Estimated by a model fitted to DFT

## alpha-quartz SiO2 (space group P3221), nearest-neighbor N_i–Be_i pair
surrogate hybrid DFT (HSE06) results
Eb for (Be_i-N_i)^{-} formed from Be_i^{0} + N_i^{-} (positive means attraction): 0.92 eV

## wurtzite ZnO, nearest-neighbor H_i–Zn_O pair
ML-estimated hybrid DFT (HSE06) results
Eb for EF = Ev + Eg/2 (positive means attraction): -0.67 eV

## HfZrO4 (space group Pc), nearest-neighbor In_Zr–Ge_Zr pair, an ordered alloy
ML-estimated hybrid DFT (HSE06) results
Eb for (Ge_Zr-In_Zr)^{-} formed from Ge_Zr^{0} + In_Zr^{-} (positive means attraction): 0.19 eV

## β-Si3N4, nearest-neighbor O_i–Sc_Si pair
surrogate hybrid DFT (HSE06) results
Eb for (Sc_Si-O_i)^{-} formed from Sc_Si^{-} + O_i^{0} (positive means attraction): 0.77 eV

## β-Ga2O3, nearest-neighbor Nb_Ga–Ca_Ga pair
ML-estimated hybrid DFT (HSE06) results
Eb for (Ca_Ga-Nb_Ga)^{0} formed from Ca_Ga^{-} + Nb_Ga^{+} (positive means attraction): 0.54 eV

## θ-Al2O3 (space group C2/m), Ga on Al's site next to S on O's site
ML-predicted hybrid DFT (HSE06) results
Eb for (Ga_Al-S_O)^{2+} formed from Ga_Al^{0} + S_O^{2+} (positive means attraction): 0.11 eV

## zinc blende GaAs, nearest-neighbor Ta_Ga–As_Ga pair
ML-predicted hybrid DFT (HSE06) results
Eb for (As_Ga-Ta_Ga)^{+} formed from As_Ga^{0} + Ta_Ga^{+} (positive means attraction): 0.33 eV

## rutile SnO2 (space group P42/mnm), interstitial Cr next to interstitial H
surrogate hybrid DFT (HSE06) results
Eb for (Cr_i-H_i)^{+} formed from Cr_i^{0} + H_i^{+} (positive means attraction): 0.54 eV

## rutile GeO2 (space group P42/mnm), Al on Ge's site next to interstitial Cu
ML-predicted hybrid DFT (HSE06) results
Eb for EF = Ev + Eg/2 (positive means attraction): 1.11 eV

## hexagonal La2O3, nearest-neighbor C_i–Sn_La pair
ML-predicted hybrid DFT (HSE06) results
Eb for (Sn_La-C_i)^{5-} formed from Sn_La^{3-} + C_i^{2-} (positive means attraction): 0.26 eV

## anatase TiO2, nearest-neighbor Ga_Ti–Cl_O pair
estimated hybrid DFT (HSE06) results
Eb for (Cl_O-Ga_Ti)^{6+} formed from Cl_O^{7+} + Ga_Ti^{-} (positive means attraction): 1.36 eV

## sphalerite ZnTe, nearest-neighbor N_Te–Ca_Zn pair
surrogate hybrid DFT (HSE06) results
Eb for EF = Ev + Eg/2 (positive means attraction): 0.57 eV